compound & functional & unrelaxed work of separation W$_{sep}$ [J m-2] \\
\hline
SnS$_2$ monolayer on a Zn(10$\bar{1}$0) electrode & ML-r2SCAN+rVV10 & 0.54 \\
GeS monolayer on a Ti$_2$CCl$_2$ electrode & ML-r2SCAN+rVV10 & 0.25 \\